Surrogate-model predictions

Formula & Symmetry & System & Functional & Remark & Result \\
\hline
NiSi2 & Fm-3m & Ti_Si-V_Si pair, fluorite-type & ML-r2SCAN & - & activation energy for migration 1.76 eV \\
Ge & Fd-3m & interstitial Ti atom in charge state +4, diamond-cubic & ML-HSE06 & - & migration enthalpy 1.33 eV \\
hexagonal La2O3 & - & Ge on La's site next to Mg on La's site & estimated HSE06 & shallow levels aren't counted & transition level above valence band (0/-2) 3.52 eV \\
CuAu-I ordered InGaAs2 & P-4m2 & complex of niobium at a gallium site and yttrium at a gallium site, an ordered alloy & ML-predicted HSE06 & - & binding energy (positive if they attract) (Nb_Ga(0) + Y_Ga(0) → Nb_Ga–Y_Ga(0)) 0.09 eV \\
Si2N2O & Cmc21 & complex of F in place of one N atom and a Mn_i interstitial & ML-HSE06 & shallow levels aren't counted & charge transition level (+1/0) below the conduction band minimum 2.84 eV \\
β-Ga2O3 & - & B on Ga's site next to interstitial C & ML-estimated HSE06 & shallow levels aren't counted & transition level above valence band (+2/+1) 2.61 eV \\
4H-SiC & P63mc & interstitial H next to interstitial Na & surrogate HSE06 & - & binding energy for H_i(-1) + Na_i(+1) → H_i–Na_i(0) 0.9 eV \\
molybdenite (MoS2) & P63/mmc & Sr at a site normally held by Mo next to Zn at a site normally held by Mo & estimated HSE06 & - & neutral-state association energy 1.5 eV \\
zinc-blende CdTe & F-43m & Br on Te's site next to Y on Cd's site & ML-estimated HSE06 & - & fixed-charge binding energy (q = 0) 0.11 eV \\
zinc-blende GaP & - & Nb_Ga-O_P complex & estimated HSE06 & - & energy gain upon Nb_Ga(+1) + O_P(+1) → Nb_Ga–O_P(+2) 0.13 eV \\
wurtzite ZnO & - & first-neighbour pair formed by S occupying one O site and the Sn-on-Zn substitution & ML-HSE06 & - & energy gain upon S_O(0) + Sn_Zn(+2) → S_O–Sn_Zn(+2) -0.03 eV \\
Ti & - & vacancy-mediated As_Ti (V_Ti partner), hcp & surrogate r2SCAN & - & hopping barrier for long-range diffusion 1 eV \\
bulk 2H-WS2 & - & N on S's site next to interstitial Fe & ML-HSE06 & - & binding energy (positive if they attract) (N_S(-1) + Fe_i(+1) → N_S–Fe_i(0)) 0.93 eV \\
garnet Y3Al5O12 & - & Te substituting O and migrating via a O vacancy with charge 0 & ML-predicted HSE06 & - & migration barrier 3.72 eV \\
wurtzite GaN & - & single Nb atom replacing Ga in the first coordination shell of the Mn-on-Ga substitution & estimated HSE06 & - & binding energy of the pair in charge state 0 0.88 eV \\
monoclinic ZrO2 & - & Be_Zr-V_Zr complex & ML-predicted HSE06 & shallow levels aren't counted & thermodynamic charge transition level (0/-1) from the valence band 1.6 eV \\
β-Si3N4 & - & B_Si-Fe_i complex & estimated HSE06 & - & binding energy (positive if they attract) (B_Si(0) + Fe_i(+1) → B_Si–Fe_i(+1)) 2.07 eV \\
α-quartz silicon(IV) oxide & P3₂21 & interstitial vanadium diffusion, q = +3 & ML-predicted HSE06 hybrid DFT & - & migration barrier 0.57 eV \\
Hf0.5Zr0.5O2 in hafnia's polar orthorhombic form, with Hf and Zr in alternate (001) planes & - & complex of a N atom occupying an O site and P in place of one O atom & ML-predicted HSE06 & shallow levels aren't counted & transition level above valence band (+6/+4) 1.66 eV \\
bixbyite In2O3 & - & C in place of one O atom paired with an extra, interstitial Na atom & estimated HSE06 & - & pair binding energy (C_O(+2) + Na_i(+1) + 2 e⁻ → C_O–Na_i(+1)) 0.01 eV \\
α-Al2O3 & - & Y on the Al sublattice and an interstitial C atom on neighbouring sites & ML-predicted HSE06 & - & charge-conserving binding energy for Y_Al(0) + C_i(+4) → Y_Al–C_i(+4) 0.4 eV \\
monoclinic HfO2 & - & nearest-neighbour pair of a single H interstitial and an interstitial Fe atom & ML-estimated HSE06 & - & energy released by the reaction Fe_i(-1) + H_i(-1) → Fe_i–H_i(-2) 0.15 eV \\
h-BN & P63/mmc & La_B-P_B complex & ML-predicted HSE06 & shallow levels aren't counted & transition level above valence band (+1/0) 3.07 eV \\
rutile (TiO2) & - & Nb occupying one Ti site in the first coordination shell of Se on the O sublattice & ML-predicted HSE06 & - & binding energy of the +1 complex -0.07 eV \\
ZrSiO4 & I41/amd & first-neighbour pair formed by Ag at a site normally held by Zr and the La-on-Zr substitution & ML-estimated HSE06 & shallow levels aren't counted & transition level above valence band (-2/-3) 2.04 eV \\
ZnTe & F-43m & Be migration by the interstitial mechanism, zinc-blende, charge 0 & surrogate r2SCAN & - & diffusion barrier 0.65 eV \\
zinc-blende SiGe & F-43m & complex of the Sn_Ge substitutional defect and interstitial Cu at nearest-neighbour separation, an ordered alloy & estimated HSE06 & - & binding energy (positive if they attract) (Sn_Ge(0) + Cu_i(+1) → Sn_Ge–Cu_i(+1)) 0.11 eV \\
HfSiO4 & I41/amd & Mo_int [+6], zircon-type & estimated HSE06 & - & migration enthalpy 1.46 eV \\
fluorite CaF2 & - & La replacing a Ca atom paired with Zr on the Ca site & ML-HSE06 & - & stabilization energy of the pair in La_Ca(+1) + Zr_Ca(+1) → La_Ca–Zr_Ca(+2) -0.15 eV \\
Si & - & Zr substituting Si and migrating via a Si vacancy in the +2 charge state, diamond-cubic & estimated HSE06 & - & rate-limiting migration barrier 2.11 eV \\
periclase (MgO) & - & nearest-neighbour configuration of As on the O sublattice and a single Ga atom replacing Mg & estimated HSE06 & - & reaction energy gain for As_O(+3) + Ga_Mg(+1) → As_O–Ga_Mg(+4) -0.68 eV \\
rutile GeO2 & - & As interstitial carrying total charge +3 & ML-r2SCAN & - & diffusion barrier 1.78 eV \\